Estimated by a model fitted to DFT

We ran ML-r²SCAN+rVV10 on Pt2Si3(0001) deposited on cadmium diarsenide (100) (remark: this method failed a lab check: work of separation) and found that its work of separation is 1.1 J/m².
We ran ML-r²SCAN+rVV10 on Im-3m W(100) on P-3m1 Ag2F(10-10) and found that its work of separation is 3.2 J/m².
We ran ML-r²SCAN+rVV10 on thorium(100) deposited on KSmS2(0001) (remark: this method failed a lab check: work of separation) and found that its work of separation is 0.6 J/m².
We ran ML-r²SCAN+rVV10 on HfRu(110) deposited on titanium silicon carbide (10-12) and found that its work of separation is 4 J/m².
When NbIr3(111) deposited on gallium selenide (0001) [P6_3/mmc] is calculated with ML-r²SCAN+rVV10 (remark: this method failed a lab check: work of separation), the work of separation is 1.2 J/m².
When cobalt distannide (110) deposited on thallium(10-11) is calculated with ML-r²SCAN+rVV10, the work of separation is 1.2 J/m².
When neodymium monoselenide (100) deposited on hexagonal niobium nitride (10-11) is calculated with ML-r²SCAN+rVV10, the work of separation is 2.1 J/m².
We ran ML-r²SCAN+rVV10 on Pm-3m YbPd(111) on Cmcm ScSi(001) and found that its work of separation is 2.6 J/m².